Provenance: each value below was estimated by a machine-learned model emulating the named method, and none was calculated or measured. Some random noise has been added.

Question: For a complex of the Ta_Ge substitutional defect and an extra Fe atom between lattice sites at nearest-neighbour separation in Ge, what is the pair stabilization energy (energy saved by combining two neutral defects into a neutral complex) in ML-HSE06? Answer: about 2.02 eV.
For Sn(100) deposited over 1.0e15 Cl atoms per square centimetre on Ti-ended 211 MAX-type Ti2GaC(0001) (remark: this method has passed no lab check, and failed one on pairs that react), ML-r2SCAN+rVV10 gives the relaxed work of separation (impurity left on the energetically preferred surface) as 0.54 J/m2.
The ML-r2SCAN interface segregation energy (lowest-energy interface site minus semiconductor bulk site) for the Mn_i defect at the boundary between Ge(110) and a film of Lu3Si5 (remark: an idealized interface) is about -3.1 eV.
The table lists the ML-HSE06 neutral binding energy (referenced to the two isolated neutral defects, positive if pairing is favoured) for a defect pair in monolayer MoSe2 with one As atom in place of a host Se atom next to one O atom in place of a host Se atom as 0.3 eV.
For the complex binding energy (sum of the two neutral formation energies minus that of the neutral pair) for the nearest-neighbour configuration of one Ru atom in an interstitial position and one P atom in place of a host N atom in cubic BN, the ML-HSE06 value is 0.5 eV.
If ML-r2SCAN+rVV10 is used for the interface between Pt3Sn(111) and O-ended delafossite-type PdCoO2(0001) containing Zr at a dose of 5.6e14 cm^-2 (remark: this method has passed no lab check, and failed one on pairs that react), the resulting relaxed film-substrate work of separation is 3.16 J/m2.
For one F atom in an interstitial position at the junction of AuCu3 (relaxed from COD 9013496) and Si(001) (remark: an idealized interface), the ML-r2SCAN segregation energy is about -0.3 eV.
